Estimates for ideal, clean interfaces

formula	method	remark	result
R-3m Y2C(0001) on C2/m TaAs2(10-1)	surrogate r²SCAN+rVV10	-	work per unit area to separate the interface into two free surfaces 2.71 J/m²
NdZn (110) on a Rb2PtS2 (011) substrate	surrogate r²SCAN+rVV10	this method failed a lab check: work of separation	work per unit area to separate the interface into two free surfaces 0.79 J/m²
rutile-type TiO2 (100)/Rh (001) interface	surrogate r²SCAN+rVV10	this method failed a lab check: a work of adhesion's change between two substrates	reversible work per unit area to separate the interface into two free surfaces 1.26 J/m²
AlF3 (10−10)/NiAl (110) interface	surrogate r²SCAN+rVV10	this method failed a lab check: a work of adhesion's change between two substrates	reversible work per unit area to separate the interface into two free surfaces 0.26 J/m²
I4/mcm Mo2B(211) on P3121 Te(10-10)	surrogate r²SCAN+rVV10	this method failed a lab check: work of separation	work per unit area to separate the interface into two free surfaces 2.43 J/m²
TiC (001)/Sr (111) interface	surrogate r²SCAN+rVV10	this method has passed no lab check, and failed one on pairs that react	reversible work per unit area to separate the interface into two free surfaces 1.4 J/m²
CuAlS2 (101) on a HfSe3 (001) substrate	surrogate r²SCAN+rVV10	-	work per unit area to separate the interface into two free surfaces 0.28 J/m²
Cu (111) on a HfSiS (001) substrate	surrogate r²SCAN+rVV10	-	work per unit area to separate the interface into two free surfaces 1.09 J/m²